Within ML-DFT-HSE06, BiNb2 (space group Pnnm) is found to have an estimated electronic band gap of 0.00 eV. MgMnF6·6H2O (space group P21/c) was studied in ML-DFT-HSE06, where its estimated electronic band gap equals 5.30 eV. Hg3GeSe2F6 (space group P-3m1) was studied in ML-DFT-HSE06, where its estimated electronic band gap equals 4.04 eV. CdPO3 (space group P21/c) was studied in ML-DFT-HSE06, where its estimated electronic band gap equals 4.71 eV. KH26C40Br5N6 (space group C2/c) was studied in ML-DFT-HSE06, where its estimated electronic band gap equals 2.46 eV. Within ML-DFT-HSE06, Ba2Si2O7 (space group C2) is found to have an estimated electronic band gap of 5.56 eV. Within ML-HSE06 with spin-orbit coupling, TcPbBr6 (space group C2/m) is found to have an estimated electronic band gap of 2.07 eV. Within ML-DFT-HSE06, ScKCs2Cl6 (space group Fm-3m) is found to have an estimated electronic band gap of 5.80 eV.